Surrogate-model predictions

ML-r2SCAN+rVV10 run on Pm-3m ZrRu(110) on P63/mmc Pt2Si3(0001) finished: work of interfacial separation = 3.85 J/m2
ML-r2SCAN+rVV10 run on Pm-3m TiIr3(110) on F-43m GaN(110) (remark: this method failed a lab check: work of separation) finished: work of interfacial separation = 2.71 J/m2
ML-r2SCAN+rVV10 run on oP10-CrB4(101)/stannite-type Ag2ZnSnS4(001) (remark: this method failed a lab check: work of separation) finished: work of interfacial separation = 1.04 J/m2
ML-r2SCAN+rVV10 run on Pm-3m NdB6(111) on P6/mmm AlB2(0001) finished: work of interfacial separation = 2.43 J/m2
ML-r2SCAN+rVV10 run on rhombohedral RbNdS2(10-14)/chalcopyrite AgAlTe2(110) finished: work of interfacial separation = 0.47 J/m2
ML-r2SCAN+rVV10 run on rhombohedral NaLuS2(0001)/B3 BeTe(110) finished: work of interfacial separation = 0.22 J/m2
ML-r2SCAN+rVV10 run on orthorhombic FeAl3Si2(001)/rock-salt NbN(100) finished: work of interfacial separation = 2.47 J/m2
ML-r2SCAN+rVV10 run on Ta(110) on LaGaO3(120) (orthorhombic perovskite structure) (remark: this method failed a lab check: a work of adhesion's change between two substrates) finished: work of separation (WoS) = 2.61 J/m2
ML-r2SCAN+rVV10 run on orthorhombic BaPd(010)/full-Heusler Co2MnAl(100) finished: work of interfacial separation = 1.76 J/m2
ML-r2SCAN+rVV10 run on hexagonal Re(0001)/NaCl-type TbAs(100) finished: work of interfacial separation = 2.5 J/m2
ML-r2SCAN+rVV10 run on cubic YP(100)/orthorhombic NiSi(001) finished: work of interfacial separation = 1.67 J/m2
ML-r2SCAN+rVV10 run on Cmcm ScGe(010) on I4/mmm La2BiO2(103) finished: work of interfacial separation = 1.33 J/m2
ML-r2SCAN+rVV10 run on face-centered cubic Pt(111)/monoclinic BiSe2(100) (remark: this method failed a lab check: work of separation) finished: work of interfacial separation = 2.32 J/m2
ML-r2SCAN+rVV10 run on Pm-3m Mg3NF3(100) on P-3m1 PtS2(0001) finished: work of interfacial separation = 0.55 J/m2
ML-r2SCAN+rVV10 run on tetragonal TiAl(101)/spinel ZnCr2O4(111) (remark: this method failed a lab check: work of separation) finished: work of interfacial separation = 2.85 J/m2
ML-r2SCAN+rVV10 run on hexagonal PtSn(10-10)/cubic ZnSe(110) (remark: this method failed a lab check: work of separation) finished: work of interfacial separation = 1.03 J/m2
ML-r2SCAN+rVV10 run on hexagonal Ru(0001)/hexagonal LaCu2(0001) finished: work of interfacial separation = 3.64 J/m2
ML-r2SCAN+rVV10 run on R-3m Ti5Al2C3(0001) on Pm-3m PaIr3(100) finished: work of interfacial separation = 5.65 J/m2
ML-r2SCAN+rVV10 run on t-ZrO2(001)/rhombohedral perovskite PrAlO3(01-12) finished: work of interfacial separation = 2.03 J/m2
ML-r2SCAN+rVV10 run on hexagonal YCu5(10-10)/cubic TbHg(100) finished: work of interfacial separation = 2.69 J/m2
ML-r2SCAN+rVV10 run on hexagonal YGa2(11-20)/cubic TiC(100) finished: work of interfacial separation = 2.15 J/m2
ML-r2SCAN+rVV10 run on orthorhombic Zr2Se(010)/tetragonal NbAs(101) finished: work of interfacial separation = 3.34 J/m2
ML-r2SCAN+rVV10 run on cubic Ni3Ge(111)/cubic GeTe(111) (remark: this method failed a lab check: work of separation) finished: work of interfacial separation = 1.55 J/m2
ML-r2SCAN+rVV10 run on α-CaF2(110)/SiC(110) (F-43m) finished: work of interfacial separation = 1.24 J/m2